Surrogate-model predictions

ZrSi<sub>2</sub>(010)/CoB(001) junction by ML-estimated r2SCAN+rVV10 → work of separation 4.17 J/m²
P21212 Pd7Se4(100) on I4/mmm TiGa3(001) by ML-estimated r2SCAN+rVV10 → work of separation 2.88 J/m²
As(0001)/ZnV<sub>2</sub>O<sub>6</sub>(201) junction by ML-estimated r2SCAN+rVV10 (remark: this method failed a lab check: work of separation) → work of separation 0.41 J/m²
P63mc Ru7B3(0001) on Fm-3m Ir(110) by ML-estimated r2SCAN+rVV10 → work of separation 4.85 J/m²
Fe(110) coating on CoSi<sub>2</sub>(110) (fluorite structure) by ML-estimated r2SCAN+rVV10 (remark: this method has passed no lab check, and failed one on pairs that react) → work of separation 4.02 J/m²
Al<sub>5</sub>C<sub>3</sub>N(0001)/LaOF(001) junction by ML-estimated r2SCAN+rVV10 → work of separation 1.15 J/m²
Pm-3n W(100) on F-43m BN(100) by ML-estimated r2SCAN+rVV10 (remark: this method failed a lab check: work of separation) → work of separation 4.39 J/m²
CoSi<sub>2</sub>(111)/ScAl<sub>3</sub>(111) junction by ML-estimated r2SCAN+rVV10 → work of separation 2.64 J/m²
Th<sub>3</sub>N<sub>4</sub>(0001)/LaCuOS(001) junction by ML-estimated r2SCAN+rVV10 → work of separation 1.35 J/m²
CdO(100)/MgSiN<sub>2</sub>(100) junction by ML-estimated r2SCAN+rVV10 → work of separation 1.94 J/m²
TiGa<sub>3</sub>(001)/SrCN<sub>2</sub>(11-20) junction by ML-estimated r2SCAN+rVV10 (remark: this method failed a lab check: work of separation) → work of separation 0.99 J/m²
Fm-3m KH(100) on R-3m NaInSe2(10-14) by ML-estimated r2SCAN+rVV10 → work of separation 0.47 J/m²
ZrGe(001)/Ba<sub>2</sub>HfS<sub>4</sub>(110) junction by ML-estimated r2SCAN+rVV10 (remark: this method failed a lab check: work of separation) → work of separation 0.97 J/m²
TaC(100)/Pd<sub>13</sub>Te<sub>3</sub>(100) junction by ML-estimated r2SCAN+rVV10 → work of separation 2.89 J/m²
YB<sub>12</sub>(100)/AlGaN<sub>2</sub>(100) [wurtzite (11-20)] junction by ML-estimated r2SCAN+rVV10 (remark: this method failed a lab check: work of separation) → work of separation 3.46 J/m²
GeSe(100)/hexagonal CdSe(11-20) junction by ML-estimated r2SCAN+rVV10 → work of separation 0.28 J/m²
Bi(0001)/K(100) junction by ML-estimated r2SCAN+rVV10 → work of separation 0.6 J/m²
Pd(001) on LaB6(111) (calcium hexaboride structure) by ML-estimated r2SCAN+rVV10 (remark: this method has passed no lab check, and failed one on pairs that react) → work of separation 2.87 J/m²
Si<sub>3</sub>Ge(210) [diamond structure (310)]/BaZnF<sub>4</sub>(010) junction by ML-estimated r2SCAN+rVV10 → work of separation 0.63 J/m²
WSi<sub>2</sub>(001)/AgBr(100) junction by ML-estimated r2SCAN+rVV10 (remark: this method failed a lab check: work of separation) → work of separation 1.17 J/m²
Y<sub>2</sub>C<sub>3</sub>(110)/V<sub>3</sub>S(110) junction by ML-estimated r2SCAN+rVV10 → work of separation 2.62 J/m²
Fm-3m ZrN(100) on P4/mmm NbRu(110) by ML-estimated r2SCAN+rVV10 → work of separation 3.55 J/m²
Ag(100)/NdPt<sub>2</sub>(100) junction by ML-estimated r2SCAN+rVV10 → work of separation 2.28 J/m²
Zr(0001)/Ta(111) junction by ML-estimated r2SCAN+rVV10 → work of separation 4.28 J/m²
Rb<sub>2</sub>HgO<sub>2</sub>(001)/TiO<sub>2</sub>(100) [P4<sub>2</sub>/mnm] junction by ML-estimated r2SCAN+rVV10 → work of separation 0.31 J/m²
P63/mmc NiSb(10-11) on Pm-3n V3Si(110) by ML-estimated r2SCAN+rVV10 → work of separation 4.12 J/m²
F-43m CdSe(110) on R-3c InF3(10-14) by ML-estimated r2SCAN+rVV10 → work of separation 0.88 J/m²
TiRu(100)/ZnSe<sub>2</sub>(100) junction by ML-estimated r2SCAN+rVV10 (remark: this method failed a lab check: work of separation) → work of separation 3.52 J/m²
CoAl(110)/YPd<sub>3</sub>(100) junction by ML-estimated r2SCAN+rVV10 → work of separation 3.64 J/m²
P-3m1 MgBr2(0001) on R-3m KLaO2(0001) by ML-estimated r2SCAN+rVV10 → work of separation 0.15 J/m²
NiB(010)/Na(111) junction by ML-estimated r2SCAN+rVV10 → work of separation 1.38 J/m²
Sc<sub>3</sub>InN(110)/ScGe(111) junction by ML-estimated r2SCAN+rVV10 → work of separation 1.88 J/m²